Predictions of a model fitted to DFT for real and hypothetical materials (not first-principles results).

Crystal; Symmetry; Theory; ω_p [eV]
Ni3Fe2Au; P4/mmm; ML-r2SCAN; 6.3
V₄ZnCr₅Ge₂N; Cmcm; ML-r2SCAN; 1.9
La₂CuHg₃Sn₄; P-4m2; ML-r2SCAN; 3.7
Ca₂Mn₂Zn₃Ga; Cm; ML-r2SCAN; 3.0
FePd₅Ag₂; Pbam; ML-r2SCAN; 4.7
Sc2Ni2Rh4P; I4/mmm; ML-r2SCAN; 3.4
CuAuSi₂; P2/m; ML-r2SCAN; 4.4
TiCoZr; P-62m; ML-r2SCAN; 2.6
V₆Pd₃RhAu; Pma2; ML-r2SCAN; 2.4
Ni₆Pd₅Ge₆; Amm2; ML-r2SCAN; 3.5
SrThTiAs₃Rh₄; R3m; ML-r2SCAN; 2.7
Mg₄TaAg₅; P4/mmm; ML-r2SCAN; 6.3
KGaGeTe₃; Cmcm; ML-r²SCAN+rVV10; 0.9
HfZr₁₀BiTe₂As₂; P4/mmm; ML-r2SCAN; 3.0
Mg₄Sc₄Zn₁₂Ag₅Ir₃; P2₁; ML-r2SCAN; 3.2
MgB4; C2/m; ML-r2SCAN; 1.9